Predictions of a model fitted to DFT for materials that may not exist (not calculations)

ML-r2SCAN+rVV10 gives Cl5Na3Tl2 (No. 166) a heat of formation of -1.75 eV per atom.
ML-r2SCAN predicts that a-Co-B-W (16 at.% B and 7 at.% W, balance Co) (remark: a learned potential made the glass; the modulus is about 15% above a fully relaxed glass's) has a Young's modulus (Y) of 180 GPa.